Q: What does ML-r2SCAN meta-GGA give for WCo4Pd3 (space group I4/mmm)?
A: The reflectance at 650 nm is 66.2 %.

Task: estimate the ML-r2SCAN meta-GGA result for Sr2InSiAg (space group P4/nmm).
Answer: reflectance at 650 nm 53.3 %

Task: estimate the ML-r2SCAN meta-GGA result for hexagonal Zr2NiZn3 (space group #194).
Answer: reflectance at 650 nm 58.0 %

Q: What does ML-r2SCAN meta-GGA give for hexagonal Y3Sn17GeAu2 (space group #194)?
A: The reflectance at 650 nm is 75.0 %.

Task: estimate the ML-r2SCAN meta-GGA result for trigonal LiLaIr2Pt2 (space group #164).
Answer: reflectance at 650 nm 59.7 %

Q: What does ML-r2SCAN meta-GGA give for CaRh4P2 (space group R3m)?
A: The reflectance at 650 nm is 58.2 %.

Task: estimate the ML-r2SCAN meta-GGA result for monoclinic CaPtZrPd (space group #10).
Answer: reflectance at 650 nm 53.4 %

Q: What does ML-r2SCAN meta-GGA give for trigonal Na2Y2Ta3O10 (space group #143)?
A: The reflectance at 650 nm is 31.7 %.

Q: What does ML-r2SCAN meta-GGA give for orthorhombic Zr2Ir5Ga (space group #55)?
A: The reflectance at 650 nm is 50.5 %.

Task: estimate the ML-r2SCAN meta-GGA result for orthorhombic Li5Rh6Nb (space group #65).
Answer: reflectance at 650 nm 59.4 %

Task: estimate the ML-r2SCAN meta-GGA result for tetragonal HfVSr (space group #129).
Answer: reflectance at 650 nm 52.6 %

Q: What does ML-r2SCAN meta-GGA give for cubic MnAgCoZn (space group #216)?
A: The reflectance at 650 nm is 59.5 %.

Q: What does ML-r2SCAN meta-GGA give for rhombohedral V2MoMn (space group #160)?
A: The reflectance at 650 nm is 59.3 %.

Task: estimate the ML-r2SCAN meta-GGA result for hexagonal Mg3Pd2Zn3Ge (space group #189).
Answer: reflectance at 650 nm 67.5 %

Task: estimate the ML-r2SCAN meta-GGA result for hexagonal RuNi2Au (space group #194).
Answer: reflectance at 650 nm 71.9 %

Task: estimate the ML-r2SCAN meta-GGA result for Sc3Cr2Pd3W2 (space group I4/mmm).
Answer: reflectance at 650 nm 56.4 %